Surrogate-model predictions

ML-HSE06 predicts that a W–W defect pair (W_{Hf}–W_{Hf}) in polar orthorhombic hafnium oxide [Pca2₁] (remark: shallow levels aren't counted) has an E(+3/+4) - E_VBM of 2.66 eV.
estimated HSE06 predicts that a N–O defect pair (N_{O}–Oᵢ) in low quartz (silica) (remark: shallow levels aren't counted) has an E(0/+1) - E_VBM of 1.83 eV.
ML-estimated HSE06 gives an As–Li defect pair (As_{Si}–Liᵢ) in c-silicon (remark: shallow levels aren't counted) an E(0/+2) - E_VBM of 0.89 eV.
ML-HSE06 predicts that Ba on Cd's site next to Ti on Cd's site in zinc-blende CdTe [F-43m] (remark: shallow levels aren't counted) has an E(0/+2) - E_VBM of 0.85 eV.
surrogate HSE06 gives an As–vacancy defect pair (As_{O}–Vac_{Zr}) in ordered Hf₀.₅Zr₀.₅O₂ [Pc] (an ordered alloy) (remark: shallow levels aren't counted) an E(+3/+5) - E_VBM of 1.43 eV.
ML-estimated HSE06 gives an I–F defect pair (I_{O}–Fᵢ) in wurtzite zinc oxide [P6₃mc] (remark: shallow levels aren't counted) an E(+1/+2) - E_VBM of 0.24 eV.
ML-HSE06 predicts that Mg on In's site next to Te on O's site in InGaZnO4 [P2/m] (an ordered alloy) (remark: shallow levels aren't counted) has an E(+1/+3) - E_VBM of 0.91 eV.
surrogate HSE06 predicts that a Ti–H defect pair (Ti_{C}–Hᵢ) in 4H-silicon carbide [P6₃mc] (remark: shallow levels aren't counted) has an E(+1/+2) - E_VBM of 0.24 eV.
ML-HSE06 predicts that a F–vacancy defect pair (F_{N}–Vac_{N}) in wurtzite gallium nitride [P6₃mc] (remark: shallow levels aren't counted) has an E(-1/0) - E_VBM of 3.15 eV.
ML-predicted HSE06 predicts that a C–Mg defect pair (C_{Zr}–Mg_{Zr}) in baddeleyite (zirconia) (remark: shallow levels aren't counted) has an E(0/+1) - E_VBM of 0.8 eV.
surrogate HSE06 gives an O–Re defect pair (O_{F}–Re_{Ca}) in cubic calcium fluoride (remark: shallow levels aren't counted) an E(-2/-1) - E_VBM of 8.65 eV.
ML-predicted HSE06 gives an Al–Zr defect pair (Al_{Zn}–Zr_{Zn}) in zinc blende ZnSe (remark: shallow levels aren't counted) an E(+2/+3) - E_VBM of 1.5 eV.
surrogate HSE06 predicts that Ag on Al's site next to K on Al's site in wurtzite AlN [P63mc] (remark: shallow levels aren't counted) has an E(-2/-1) - E_VBM of 2.06 eV.
ML-HSE06 predicts that Au on Ge's site next to Te on Ge's site in diamond-cubic Ge [Fd-3m] (remark: shallow levels aren't counted) has an E(0/+1) - E_VBM of 0.22 eV.
estimated HSE06 predicts that Al on Si's site next to Fe on Si's site in beta-Si3N4 [P63/m] (remark: shallow levels aren't counted) has an E(0/+1) - E_VBM of 0.17 eV.
ML-predicted HSE06 gives a Na–Na defect pair (Naᵢ–Naᵢ) in diamond (carbon) (remark: shallow levels aren't counted) an E(0/+2) - E_VBM of 4.46 eV.
surrogate HSE06 predicts that a C–Cd defect pair (C_{N}–Cd_{Si}) in disilicon dinitride oxide [Cmc2₁] (remark: shallow levels aren't counted) has an E(+1/+2) - E_VBM of 0.83 eV.
estimated HSE06 predicts that a Si–Cr defect pair (Si_{S}–Crᵢ) in 2H-molybdenum disulfide [P6₃/mmc] (remark: shallow levels aren't counted) has an E(0/+1) - E_VBM of 0.52 eV.
ML-predicted HSE06 gives a vacancy–O defect pair (Vac_{Sc}–Oᵢ) in cubic scandium oxide [Ia3̄] (remark: shallow levels aren't counted) an E(-3/-1) - E_VBM of 2.24 eV.